Estimates, from a fitted model

For each compound: ML-estimated polycrystalline shear modulus [GPa]; ML-estimated hardness H [GPa]; ML-estimated bulk modulus K [GPa]; ML-estimated Debye temperature [K]
Ge0.98Al0.02, 43, 6.0, 70, 344
RbCo(SO4)2 (C2/m), 26, 4.43, 36.5, 356
Ge4C, 72, 10.1, 103, 439
Co0.06Zn1.94SiH2O5, 27, 4.36, 77, 405
K0.38Sr0.62Fe2As2, 34, 4.19, 61, 271
Mn3Ga2(SiO4)3, 80, 12.5, 172, 633
MgAu2, 28, 1.72, 108, 188
SrCuPb, 24, 2.16, 43.0, 198
Mo0.25Cu0.75, 60, 3.38, 167, 345
Hf3.5Zr1.5Co3C0.3, 48, 7.9, 137, 238
CsCuSb (P6_3/mmc), 15, 1.87, 27.9, 180
Ba4TmO4, 24, 3.33, 52, 227
Pb0.98Sn0.02, 11, 0.248, 41.9, 104
PrZn12, 54, 4.25, 84, 358
Eu3Gd2Ta6Ti2O25, 72, 8.2, 155, 404
Cs4Al2V2B2O13, 22, 4.93, 39.8, 300
Fe2.34Mn0.585Ca0.081Mg0.069Al1.9Ge3O12, 80, 11.7, 181, 606
CI13Te3, 5.5, 0.72, 9.6, 100
NaMg3Cl7, 12, 0.91, 25.6, 281
SbH3Ge3O6 (P6_3), 17, 3.93, 29.8, 279
HfMgNi2As2 (I-42d), 60, 6.7, 123, 339
TiNbFe, 65, 9.0, 179, 385
Ba2TiSiO6, 62, 8.3, 102, 432
Zn0.06Cd0.94Se, 16, 0.90, 53, 187